{"formula": "bilayer Ta₂CrTe₆", "xc": "ML-r2SCAN+rVV10", "remark": "this method failed a lab check", "W_sep [J/m2]": 0.351}
{"formula": "bilayer FeBr₂", "xc": "ML-r2SCAN+rVV10", "remark": "this method failed a lab check", "W_sep [J/m2]": 0.214}
{"formula": "bilayer LuBiSe₃", "xc": "ML-r2SCAN+rVV10", "remark": "this method failed a lab check", "W_sep [J/m2]": 0.282}
{"formula": "bilayer SeP", "xc": "ML-r2SCAN+rVV10", "remark": "this method failed a lab check", "W_sep [J/m2]": 0.264}
{"formula": "bilayer CoTe₂", "xc": "ML-r2SCAN+rVV10", "remark": "this method failed a lab check", "W_sep [J/m2]": 0.786}
{"formula": "bilayer PbBi2S4", "xc": "ML-r2SCAN+rVV10", "remark": "this method failed a lab check", "W_sep [J/m2]": 0.280}
{"formula": "bilayer Mg₃Si₄O₁₀(OH)₂", "xc": "ML-r2SCAN+rVV10", "remark": "this method failed a lab check", "W_sep [J/m2]": 0.247}
{"formula": "bilayer Ga₂Te₅", "xc": "ML-r2SCAN+rVV10", "remark": "this method failed a lab check", "W_sep [J/m2]": 0.280}